Q: What does ML-r2SCAN+U give for V_Cr[0] in Ba₃ScCrO₆ (R3̄c) (Cr-rich)?
A: The E_f is 6.43 eV.

Task: estimate the ML-r²SCAN result for a neutral Zn vacancy in NiCu4Zn (C2/m) (Zn-rich).
Answer: E_f 1.57 eV

Q: What does ML-r²SCAN give for V_Mn[0] in MnZn₃Ni₃Pt₅ (Cmmm) (Mn-rich)?
A: The E_f is 2.09 eV.

Task: estimate the ML-r²SCAN result for a neutral O vacancy in KBiO2 (C2/c) (O-rich).
Answer: E_f 3.37 eV

Task: estimate the ML-r²SCAN result for V_Rh[0] in YRh₃B (Pm3̄m) (Rh-rich).
Answer: E_f 1.54 eV

Task: estimate the ML-r²SCAN result for V_Te[0] in Ti₃Te₄ (R3̄) (Te-rich).
Answer: E_f 3.23 eV

Task: estimate the ML-r²SCAN result for V_Rh[0] in Rh₆Si₅ (P2₁/m) (Rh-rich).
Answer: E_f 1.88 eV

Task: estimate the ML-r²SCAN result for V_Gd[0] in LiGd₃Mg₂Ag₃As₆ (Cm) (Gd-rich).
Answer: E_f 5.87 eV